Surrogate-model predictions

P63/mcm Hf5Si3(0001) on Pnma SrRuO3(010) was studied in surrogate r2SCAN+rVV10, where its work of separation equals 5.02 J/m2.